# Predictions of a model fitted to DFT for materials that may not exist (not first-principles results)

Y2CoRhAl4 intermetallic (Amm2) was studied in ML-r²SCAN, where its estimated bandgap equals 0.00 eV.
Within ML-r²SCAN, Th2TcCo3 intermetallic (Cmmm) is found to have an estimated bandgap of 0.00 eV.
Within ML-r²SCAN+U, MnInVF6 (manganese indium vanadium fluoride) (C2) is found to have an estimated bandgap of 1.60 eV.
Within ML-r²SCAN+U, K2NpO4 (potassium neptunium oxide) (I4/mmm) is found to have an estimated bandgap of 2.20 eV.
C13H14N2O6S (P-1) was studied in ML-r²SCAN+rVV10, where its estimated bandgap equals 2.62 eV.
BaV2Ga8Fe2Co9 (P63/mmc) was studied in ML-r²SCAN, where its estimated bandgap equals 0.00 eV.
Within ML-r²SCAN, Ti3Pt2In3 intermetallic (P-62m) is found to have an estimated bandgap of 0.00 eV.
SrPd2Ag3 intermetallic (P6/mmm) was studied in ML-r²SCAN, where its estimated bandgap equals 0.00 eV.
ordered ZnSe0.2S0.8 (I-4m2) was studied in ML-r²SCAN+rVV10, where its estimated bandgap equals 2.48 eV.
Within ML-r²SCAN+rVV10, In10Ni4Bi7Sb12 (indium nickel bismuth antimonide) (Cm) is found to have an estimated bandgap of 0.00 eV.
CsFe(HPO3)2 (P63mc) was studied in ML-r²SCAN+U, where its estimated bandgap equals 2.65 eV.
La3CuSn3 (C2/m) was studied in ML-r²SCAN, where its estimated bandgap equals 0.00 eV.
Within ML-r²SCAN, ReRu3Si4 (rhenium ruthenium silicide) (R3) is found to have an estimated bandgap of 0.00 eV.
Within ML-r²SCAN, Al3Se2S2 (C2/m) is found to have an estimated bandgap of 0.00 eV.
Sr2Ru2As2N (C2/m) was studied in ML-r²SCAN, where its estimated bandgap equals 0.00 eV.
Within ML-r²SCAN, Mn2BeAs2 (manganese beryllium arsenide) (P42/nmc) is found to have an estimated bandgap of 0.40 eV.